This document contains no calculations or measurements, only machine-learned estimates of what each named method would give. Some random noise has been added.

If you need the association energy (> 0 is attractive) for neutral pair from neutral constituents for a nearest-neighbor V_Si–Au_i pair in zinc-blende Si0.5Ge0.5 (F-43m, no. 216, compositionally ordered alloy), ML-HSE06 gives about 3.55 eV.
As for a Pd substitutional on Ge neighboring an O substitutional on Ge (Pd(Ge)–O(Ge)) in zinc blende GeSi (compositionally ordered alloy), the binding energy (positive if they attract) (between neutral defects) with ML-HSE06 comes out at about 0.93 eV.
At the ML-HSE06 level, the defect-pair binding energy (all species neutral, positive for attraction) for Cl at a site normally held by Se paired with one La atom in place of a host Mo atom at nearest-neighbour distance in ML MoSe2 is 2.4 eV.
Density functional theory with ML-r2SCAN puts the segregation energy (minimum dopant energy over interface sites minus its energy within the semiconductor) for substitutional Ge on the Si site at the interface of Si(110) with an overlayer of Pt (remark: an idealized interface) at 0.19 eV.
If you need the segregation energy (minimum dopant energy over interface sites minus its energy within the semiconductor) for Ga occupying one Ge site at the junction of ZrGe (FeB type) and Ge(111) (remark: an idealized interface), ML-r2SCAN gives -0.50 eV.
Density functional theory with ML-HSE06 puts the complex binding energy (neutral defects, positive means attraction) for Fe on C's site next to interstitial C in C (Fd-3m) at about 2.2 eV.
The ML-r2SCAN functional places the dopant segregation energy (best interface site relative to the semiconductor interior, negative if the interface is preferred) for an interface between Mo3Si and Ge(100) containing Si on the Ge sublattice (remark: an idealized interface) at -0.7 eV.
What does ML-HSE06 give for the total neutral-cluster binding energy of a vacancy decorated with two P on adjacent substitutional sites in diamond-cubic Ge? 2.51 eV.
ML-HSE06 E<sub>b</sub> for neutral defects (positive means attraction) for the Mn<sub>i</sub>–Mg<sub>In</sub> pair in CuAu-type In<sub>0.5</sub>Ga<sub>0.5</sub>As (ordered alloy structure): 1.35 eV.
Modelling the complex formed by arsenic incorporated on the beryllium sublattice and interstitial niobium in wurtzite BeO with ML-HSE06, one finds that the binding energy of the complex for neutral pair from neutral constituents (positive means attraction) is 3.2 eV.
According to ML-r2SCAN, the relaxed separation work for the Ir(111)/ZnO(10-10) stack with H at 0.38 monolayer coverage between the layers (remark: not checked against measurements) equals about 1.0 J/m².
